# ML estimates (not calculations)

[ML-r²SCAN] S₅₂Sb₁₆Se₆Te₂₆ glass (remark: a learned potential made the glass): εs = 20.0
[ML-r²SCAN] amorphous Mg55Se38Zr7 oxide (remark: a learned potential made the glass): εs = 10.1
[ML-r²SCAN] Hf₀.₇₂Nb₀.₁₈Si₀.₁O₂.₀₉ glass (remark: a learned potential made the glass): εs = 17.7
[ML-r²SCAN] Si₀.₄₉N₀.₂₅C₀.₁₉H₀.₀₇ glass (density 2.497 g/cm³) (remark: a learned potential made the glass): εs = 10.2
[ML-r²SCAN] Fe₄₂H₂₉N₂₉ glass (density 2.321 g/cm³) (remark: a learned potential made the glass): εs = 13.4
[ML-r²SCAN] amorphous La64Nb20Te16 oxide (remark: a learned potential made the glass): εs = 22.3
[ML-r²SCAN] Al₀.₆₁Bi₀.₃₉OxNy glass (N/(N+O) = 0.11) (remark: a learned potential made the glass): εs = 15.3
[ML-r²SCAN] Te₀.₇₄Nb₀.₁₆Zr₀.₁O₂.₀₈ glass (remark: a learned potential made the glass): εs = 23.2
[ML-r²SCAN] amorphous Ti64Ba36 oxide (remark: a learned potential made the glass): εs = 18.6
[ML-r²SCAN] amorphous Hf63Ti28Si9 oxide (remark: a learned potential made the glass): εs = 19.2
[ML-r²SCAN] C₀.₄₂Ge₀.₃₃H₀.₂₅ glass (density 2.326 g/cm³) (remark: a learned potential made the glass): εs = 9.8
[ML-r²SCAN] amorphous Sn54Zn40In6 oxide (remark: a learned potential made the glass): εs = 14.7
[ML-r²SCAN] Zr₀.₅₇Hf₀.₃₆Pb₀.₀₇O₁.₉₃ glass (remark: a learned potential made the glass): εs = 22.3
[ML-r²SCAN] B₀.₄₈C₀.₂₉H₀.₂₃ glass (density 2.415 g/cm³) (remark: a learned potential made the glass): εs = 12.0
[ML-r²SCAN] Ge₂₈Si₃₄Te₃₈ glass (remark: a learned potential made the glass): εs = 17.8
[ML-r²SCAN] amorphous Ge13Se68S19 (remark: a learned potential made the glass): εs = 7.03
[ML-r²SCAN] In₀.₇₈Sn₀.₀₉Al₀.₀₉Si₀.₀₄O₁.₅₆₅ glass (remark: a learned potential made the glass): εs = 15.0
[ML-r²SCAN] amorphous S46Sn31Ga23 oxide (remark: a learned potential made the glass): εs = 8.3
[ML-r²SCAN] Ga₀.₈₄Lu₀.₁₆O₁.₅ glass (remark: a learned potential made the glass): εs = 11.8
[ML-r²SCAN] Ta₀.₇₂Bi₀.₂₈O₂.₂₂ glass (remark: a learned potential made the glass): εs = 22.6
[ML-r²SCAN] In₀.₈₁Sn₀.₁₁Si₀.₀₈O₁.₅₉₅ glass (remark: a learned potential made the glass): εs = 15.2
[ML-r²SCAN] amorphous Zn59W28Te13 oxide (remark: a learned potential made the glass): εs = 13.0
[ML-r²SCAN] Si₀.₅₁Al₀.₃P₀.₁₁Sr₀.₀₈O₁.₈₂₅ glass (remark: a learned potential made the glass): εs = 5.32
[ML-r²SCAN] Zr₀.₆₄Al₀.₃₁Te₀.₀₅O₁.₈₄₅ glass (remark: a learned potential made the glass): εs = 18.9